# Machine-learning estimates (not first-principles results)

ML-DFT-r2SCAN run on HoBiGa2O6 (space group Imm2) finished: infrared intensity I_IR of the strongest IR-active phonon = 1362 km/mol
ML-r²SCAN+rVV10 and r²SCAN run on Hf3Th9Zr6Ge2O40 (space group P21/c) finished: infrared intensity I_IR of the strongest IR-active phonon = 4707 km/mol
ML-r²SCAN+U and HSE06 run on Hf9VO20 (space group P1) finished: infrared intensity I_IR of the strongest IR-active phonon = 3574 km/mol
ML-r²SCAN+rVV10 and r²SCAN run on RbScTeS (space group R-3m) finished: infrared intensity I_IR of the strongest IR-active phonon = 1122 km/mol
ML-r²SCAN+U and PBEsol+U run on CeSeF (space group P4/nmm) finished: infrared intensity I_IR of the strongest IR-active phonon = 630 km/mol
ML-DFT-r2SCAN run on Cs2Na2LuH7 (space group Pm) finished: infrared intensity I_IR of the strongest IR-active phonon = 3739 km/mol
ML-r²SCAN+rVV10 and r²SCAN run on RbYSe2 (space group R-3m) finished: infrared intensity I_IR of the strongest IR-active phonon = 694 km/mol
ML-DFT-r2SCAN run on Be2PtO3 (space group P213) finished: infrared intensity I_IR of the strongest IR-active phonon = 1993 km/mol
ML-r²SCAN+rVV10 and r²SCAN run on Cs2Hg3Hf2S8 (space group P-1) finished: infrared intensity I_IR of the strongest IR-active phonon = 851 km/mol
ML-r²SCAN+U and HSE06 run on Cu2NiF9 (space group C2) finished: infrared intensity I_IR of the strongest IR-active phonon = 1374 km/mol
ML-r²SCAN+U and HSE06 run on Co2P2O5(AsO3)2 (space group P21/m) finished: infrared intensity I_IR of the strongest IR-active phonon = 2123 km/mol
ML-DFT-r2SCAN run on SnB2S4 (space group Cccm) finished: infrared intensity I_IR of the strongest IR-active phonon = 1331 km/mol
ML-r²SCAN+U and HSE06 run on CaMnTi2O6 (space group C2/c) finished: infrared intensity I_IR of the strongest IR-active phonon = 1875 km/mol
ML-DFT-r2SCAN run on LiCoS2 (space group R-3m) finished: infrared intensity I_IR of the strongest IR-active phonon = 409 km/mol
ML-r²SCAN+U and HSE06 run on TlNiCl3 (space group P63/mmc) finished: infrared intensity I_IR of the strongest IR-active phonon = 230 km/mol
ML-DFT-r2SCAN run on C4H8AgN3S (space group P21/m) finished: infrared intensity I_IR of the strongest IR-active phonon = 634 km/mol